At the ML-DFT-r2SCAN level, Mg3Ir2Tl [Pmc21] shows a root-mean-square Fermi velocity of 5.25 ×10⁵ m/s.
At the ML-DFT-r2SCAN level, Ba3Pt2Zn4 [C2/m] shows a root-mean-square Fermi velocity of 4.69 ×10⁵ m/s.
According to ML-DFT-r2SCAN, Li2RhSi [F-43m] has a root-mean-square Fermi velocity of 7.80 ×10⁵ m/s.
According to ML-r2SCAN+rVV10, Cu2Te3Zn [P2_1/m] has a root-mean-square Fermi velocity of 6.03 ×10⁵ m/s.
At the ML-DFT-r2SCAN level, Ba2Sr6La10Ga2Pt [Fm-3m] shows a root-mean-square Fermi velocity of 1.82 ×10⁵ m/s.
At the ML-DFT-r2SCAN level, MnPd3Rh [C2/m] shows a root-mean-square Fermi velocity of 2.35 ×10⁵ m/s.
At the ML-DFT-r2SCAN level, As4Hf10RhSnTi2W5 [Pmmn] shows a root-mean-square Fermi velocity of 3.21 ×10⁵ m/s.
According to ML-DFT-r2SCAN, Cu3AuBi [P3m1] has a root-mean-square Fermi velocity of 8.4 ×10⁵ m/s.
At the ML-DFT-r2SCAN level, Nb2Fe4Si5 [Ibam] shows a root-mean-square Fermi velocity of 1.83 ×10⁵ m/s.
At the ML-DFT-r2SCAN level, Au5Fe22Ga10Mn11 [P-31m] shows a root-mean-square Fermi velocity of 3.76 ×10⁵ m/s.
At the ML-DFT-r2SCAN level, Mn2Sb [I4/mmm] shows a root-mean-square Fermi velocity of 3.55 ×10⁵ m/s.
At the ML-DFT-r2SCAN level, Al4CaRh [Pmma] shows a root-mean-square Fermi velocity of 6.76 ×10⁵ m/s.
According to ML-DFT-r2SCAN, Ag10Cu3Ir10Zn2 [I-4] has a root-mean-square Fermi velocity of 3.35 ×10⁵ m/s.
At the ML-DFT-r2SCAN level, Ge3MoNb2 [R-3m] shows a root-mean-square Fermi velocity of 3.58 ×10⁵ m/s.
According to ML-r2SCAN+rVV10, Bi6Ga5S2SbSe10 [C2/m] has a root-mean-square Fermi velocity of 4.21 ×10⁵ m/s.
At the ML-DFT-r2SCAN level, BaCuInSi2 [I-4m2] shows a root-mean-square Fermi velocity of 6.46 ×10⁵ m/s.
According to ML-DFT-r2SCAN, Ba2NiPd3Sn4 [P-4m2] has a root-mean-square Fermi velocity of 5.43 ×10⁵ m/s.
According to ML-DFT-r2SCAN, Y3Sn4Ge2Si2 [Immm] has a root-mean-square Fermi velocity of 7.14 ×10⁵ m/s.
At the ML-DFT-r2SCAN level, Mg4SnAs [C2/m] shows a root-mean-square Fermi velocity of 7.28 ×10⁵ m/s.
At the ML-DFT-r2SCAN level, ScTiMg4ZnGa [P4/mmm] shows a root-mean-square Fermi velocity of 4.34 ×10⁵ m/s.
According to ML-DFT-r2SCAN, ScTi2Zn2Ga3FeN3 [C2] has a root-mean-square Fermi velocity of 3.44 ×10⁵ m/s.
At the ML-DFT-r2SCAN level, InIr2Mg2Sr [P-3m1] shows a root-mean-square Fermi velocity of 5.87 ×10⁵ m/s.
At the ML-DFT-r2SCAN level, C29Cu7Nd21Ru4 [P4mm] shows a root-mean-square Fermi velocity of 2.33 ×10⁵ m/s.
According to ML-DFT-r2SCAN, Co3Ni2Zr [P4/mmm] has a root-mean-square Fermi velocity of 2.89 ×10⁵ m/s.